Estimates for ideal, clean interfaces

estimated r²SCAN+rVV10 gives the P42/mnm TaO2(101)/P21/c MoO2(010) interface a separation work of 2.3 J/m^2.
estimated r²SCAN+rVV10 gives the Pa-3 PdAs2(100)/F-43m GaP(100) interface (remark: this method failed a lab check: work of separation) a separation work of 1.5 J/m^2.
estimated r²SCAN+rVV10 gives the P-3m1 ThCu2P2(10-11)/Pnnm Bi2O2S(021) interface a separation work of 1.5 J/m^2.
estimated r²SCAN+rVV10 predicts that the Cmcm SrSn(111)/Fm-3m ScAs(100) interface has a separation work of 0.9 J/m^2.
estimated r²SCAN+rVV10 predicts that the Pm-3m Pd3Sn(100)/I4/m Ga2Te5(101) interface (remark: this method failed a lab check: work of separation) has a separation work of 2.1 J/m^2.
estimated r²SCAN+rVV10 gives the NiAl(110)/NaCl(110) (rock salt structure) interface (remark: this method failed a lab check: a work of adhesion's change between two substrates) an ideal work of separation (W_sep) of 0.4 J/m^2.
estimated r²SCAN+rVV10 predicts that the Pm-3m Ba3SnO(110)/Pm-3m SrTl(110) interface has a separation work of 0.7 J/m^2.
estimated r²SCAN+rVV10 gives the Fd-3m Fe3O4(111)/Pnnm Pd2B(101) interface a separation work of 2 J/m^2.
estimated r²SCAN+rVV10 predicts that the Pm-3m CoAl(100)/Pnnm Pd2B(010) interface has a separation work of 4.4 J/m^2.
estimated r²SCAN+rVV10 gives the P63/mmc Ti2GaC(0001)/R3m MoS2(0001) interface (remark: this method failed a lab check: work of separation) a separation work of 3.4 J/m^2.
estimated r²SCAN+rVV10 predicts that the Im-3m Nb(110)/P63/mmc MnAs(10-10) interface has a separation work of 2.8 J/m^2.
estimated r²SCAN+rVV10 gives Fm-3m Au(100) on P-3m1 Ni2In3(01-11) a separation work of 2.2 J/m^2.
estimated r²SCAN+rVV10 gives the Im-3m W(110)/Pbcn BiVO4(010) interface (remark: this method failed a lab check: work of separation) a separation work of 2 J/m^2.
estimated r²SCAN+rVV10 predicts that CuZn(110) on Mo-ended MoB2(0001) (rhombohedral MoB2 structure) (remark: this method has passed no lab check, and failed one on pairs that react) has an ideal work of separation (W_sep) of 3.9 J/m^2.
estimated r²SCAN+rVV10 predicts that P42/n Hf3Ge(100) on Pm-3n Nb3Te(110) has a separation work of 4.3 J/m^2.
estimated r²SCAN+rVV10 gives the Fm-3m LuS(100)/R-3m NaYS2(10-14) interface (remark: this method failed a lab check: work of separation) a separation work of 0.5 J/m^2.
estimated r²SCAN+rVV10 predicts that the La(111)/C-terminated W2C(110) (ζ-Fe2N structure) interface (remark: this method has passed no lab check, and failed one on pairs that react) has an ideal work of separation (W_sep) of 3.4 J/m^2.
estimated r²SCAN+rVV10 predicts that the I4mm Pb2ZrTiO6(100) [perovskite (110)]/P4/nmm LaOF(100) interface has a separation work of 1.4 J/m^2.
estimated r²SCAN+rVV10 predicts that P63mc Ru7B3(11-20) on R-3m RbTbSe2(10-14) (remark: this method failed a lab check: work of separation) has a separation work of 1.6 J/m^2.
estimated r²SCAN+rVV10 predicts that the I-42m Cu2ZnGeSe4(001)/Fm-3m CaO(100) interface has a separation work of 0.8 J/m^2.
estimated r²SCAN+rVV10 predicts that P63/mmc Co(0001) on Fm-3m CaS(100) (remark: this method failed a lab check: work of separation) has a separation work of 1 J/m^2.
estimated r²SCAN+rVV10 predicts that the CoAl(110)/TiO2(110) (brookite structure) interface (remark: this method failed a lab check: a work of adhesion's change between two substrates) has an ideal work of separation (W_sep) of 1 J/m^2.
estimated r²SCAN+rVV10 predicts that the P-3m1 Er2O2Se(0001)/Pnma GeS(100) interface has a separation work of 0.5 J/m^2.
estimated r²SCAN+rVV10 predicts that the Im-3m Li(100)/C2/m Y2Si2O7(110) interface (remark: this method failed a lab check: work of separation) has a separation work of 1.1 J/m^2.